Surrogate-model predictions

We ran surrogate r²SCAN+rVV10 on In(101)/CaZrO<sub>3</sub>(001) (remark: this method failed a lab check: a work of adhesion's change between two substrates) and found that its work of separation is 0.67 J/m².
We ran surrogate r²SCAN+rVV10 on YGe<sub>3</sub>(010) with a Lu(10-10) overlayer and found that its work of separation is 3.33 J/m².
When I4/mmm ZrH2(101) on Pnma SrCaGe(100) is calculated with surrogate r²SCAN+rVV10 (remark: this method failed a lab check: work of separation), the work of separation is 0.74 J/m².
We ran surrogate r²SCAN+rVV10 on Pm-3n W(110) on P63/mmc Ti(10-10) and found that its work of separation is 5.23 J/m².
When P4/mbm Ta3B2(110) on Im-3m Mo(110) is calculated with surrogate r²SCAN+rVV10, the work of separation is 6.83 J/m².
We ran surrogate r²SCAN+rVV10 on RbLaSe<sub>2</sub>(0001) with a Ti<sub>4</sub>O<sub>5</sub>(101) overlayer (remark: this method failed a lab check: work of separation) and found that its work of separation is 0.25 J/m².
When Ir(001)/SrSnO<sub>3</sub>(001) is calculated with surrogate r²SCAN+rVV10 (remark: this method failed a lab check: a work of adhesion's change between two substrates), the work of separation is 2.55 J/m².
When Sr(001)/B-terminated ScB<sub>2</sub>(0001) is calculated with surrogate r²SCAN+rVV10 (remark: this method has passed no lab check, and failed one on pairs that react), the work of separation is 2.91 J/m².